Surrogate-model predictions

We ran ML-estimated HSE06 on Al on Ge's site next to C on Ge's site in argutite (GeO2) and found that its pair binding energy for a Fermi level at the conduction band's bottom is 0.19 eV.
We ran estimated r2SCAN on N_int, q = +3 in SiC (space group F-43m) (3C) and found that its kinetic barrier to long-range diffusion is 2.55 eV.
We ran surrogate HSE06 on one Ge atom in an interstitial position and substitutional P on the Si site side by side in zinc-blende SiGe (an ordered alloy) and found that its binding energy of the complex formed via P_Si(+1) + Ge_i(+2) → P_Si–Ge_i(+3) is -0.62 eV.
We ran surrogate HSE06 on interstitially diffusing N carrying total charge -1 in HfO2 (monoclinic) and found that its hopping barrier for long-range diffusion is 2.09 eV.
When Mo on Zr's site next to a vacancy of Zr in monoclinic ZrO2 (space group P21/c) is calculated with ML-HSE06, the binding energy evaluated at the host's own trapped hole's level is 0.14 eV.
When a complex of substitutional Cl on the O sublattice and a Mo atom occupying an Al site in θ-Al2O3 is calculated with ML-HSE06, the charge-conserving binding energy for Cl_O(+1) + Mo_Al(+1) → Cl_O–Mo_Al(+2) is -0.41 eV.
When La_int carrying total charge +3 in cubic BN is calculated with estimated HSE06, the kinetic barrier to long-range diffusion is 2.9 eV.
We ran estimated r2SCAN on P migration by the vacancy mechanism in TaC (space group Fm-3m) (rock-salt, on Ta's site, paired with a vacancy of Ta) and found that its hopping barrier for long-range diffusion is 4.64 eV.